Rough figures, taken from calculations and perturbed at random.

The approximate HSE06 + SOC electron barrier from the first layer into the second for CdS0.375Te0.625/CdSe0.875Te0.125 on Hg0.375Zn0.625Te(001) is -0.02 eV.
Note that the approximate HSE06 + SOC electron barrier from the first layer into the second for In₀.₀₆₂₅Al₀.₁₈₇₅Ga₀.₇₅Sb/In₀.₈₇₅Ga₀.₁₂₅As₀.₈₁₂₅Sb₀.₁₈₇₅, pseudomorphic on GaSb(110) is -1.19 eV.
Property: electron barrier from the first layer into the second; system: AlAsSb (Sb content 81.25%)/InGaAs (In content 81.25%), pseudomorphic on InAs(001); approximate HSE06 + SOC value: about -1.31 eV.
At the approximate HSE06 + SOC level, the electron barrier from the first layer into the second for gallium arsenide/In₀.₁₂₅Al₀.₈₇₅As₀.₆₈₇₅P₀.₃₁₂₅, pseudomorphic on GaAs(001) is about 0.28 eV.
Here the electron barrier from the first layer into the second for InAs0.0625P0.9375/Cd0.875Mg0.125S0.8125Te0.1875 on MgSe(110) (remark: this method failed a lab check: barrier for electrons) is given by approximate HSE06 + SOC as about -0.19 eV.
Using approximate dielectric-dependent hybrid + SOC, we find that the electron barrier from the first layer into the second for β-Al1.5Ga0.5O3/β-AlGaO3 on β-AlGaO3(001) is about -0.32 eV.
What does approximate HSE06 + SOC give for the electron barrier from the first layer into the second of Si0.875Sn0.125/Si0.59375Ge0.40625 on Si(001)? about 0.33 eV.
For a system consisting of In0.25Ga0.75As0.1875Sb0.8125/In0.125Al0.875As0.375Sb0.625 on GaSb(110), the approximate HSE06 + SOC electron barrier from the first layer into the second is about 0.55 eV.
Applied to β-(Al₀.₆₂₅Ga₀.₃₇₅)₂O₃/β-(Al₀.₂₅Ga₀.₇₅)₂O₃, pseudomorphic on β-Al₁.₂₅Ga₀.₇₅O₃(001), approximate dielectric-dependent hybrid + SOC gives the electron barrier from the first layer into the second as -0.83 eV.
Method: approximate HSE06 + SOC; property: electron barrier from the first layer into the second; structure: Al₀.₇₅Ga₀.₂₅As₀.₃₇₅Sb₀.₆₂₅/InAlAs (In content 68.75%), pseudomorphic on InP(001); value: -0.68 eV.
Using approximate HSE06 + SOC, we find that the electron barrier from the first layer into the second for gallium arsenide/InAlP (In content 56.25%), pseudomorphic on GaAs(110) is 0.0 eV.
Our approximate HSE06 + SOC estimate of the electron barrier from the first layer into the second for In₀.₃₇₅Al₀.₆₂₅As₀.₇₅P₀.₂₅/indium phosphide, pseudomorphic on AlAs₀.₆₂₅Sb₀.₃₇₅(110) is -0.46 eV.
The table lists the approximate HSE06 + SOC electron barrier from the first layer into the second for AlGaAs (Al content 68.75%)/AlGaAs (Al content 56.25%), pseudomorphic on Al₀.₆₈₇₅Ga₀.₃₁₂₅As(001) as about 0.05 eV.
The value we adopt for the approximate HSE06 + SOC electron barrier from the first layer into the second of Cd0.5Mg0.5S0.5Se0.5/CdS on InP(001) is about -0.67 eV.
Estimated electron barrier from the first layer into the second for In0.75Al0.25As/InAs0.4375P0.5625 on AlAs0.4375Sb0.5625(110) (approximate HSE06 + SOC): -0.36 eV.
